# Surrogate-model predictions for materials that may not exist (not calculations)

(100) cubic ordered In0.875Al0.125P surface (F-43m), from the bulk band edges; ML-r2SCAN+rVV10; ionization potential: 5.00 eV
Ca2ZrPtO6 (C2/m), (001) surface, from the bulk band edges; ML-hybrid DFT (HSE06); ionization potential: 4.80 eV
(31-2) monoclinic Ba2NpO5 surface (C2/c), from the bulk band edges; ML-DFT (r2SCAN); ionization potential: 4.51 eV
(001) monoclinic C10H12ClNO3 surface (P2_1), from the bulk band edges; ML-DFT (r2SCAN); ionization potential: 5.93 eV
(110) orthorhombic ordered In0.5Ga0.5Sb surface (Pmc2_1), from the bulk band edges; ML-hybrid DFT (HSE06); ionization potential: 4.69 eV
La3ScN4 (P2/c), (10-1) surface, from the bulk band edges; ML-hybrid DFT (HSE06); ionization potential: 3.09 eV
CaGeBr4 (C2/m), (110) surface, from the bulk band edges; ML-hybrid DFT (HSE06); ionization potential: 6.73 eV
orthorhombic Li2SnO3 (lithium stannate) (Fddd), (101) facet, from the bulk band edges; ML-hybrid DFT (HSE06); ionization potential: 7.43 eV
(10-10) trigonal InGeAsO6 surface (P321), from the bulk band edges; ML-hybrid DFT (HSE06); ionization potential: 9.92 eV
(2-1-12) trigonal CsMnIO6 surface (P312), from the bulk band edges; ML-hybrid DFT (HSE06); ionization potential: 7.67 eV
(10-14) rhombohedral Bi2N9O9 surface (R-3m), from the bulk band edges; ML-DFT (r2SCAN); ionization potential: 6.04 eV
(110) monoclinic Ba3Ac2La2HfP4O21 surface (C2/c), from the bulk band edges; ML-hybrid DFT (HSE06); ionization potential: 6.53 eV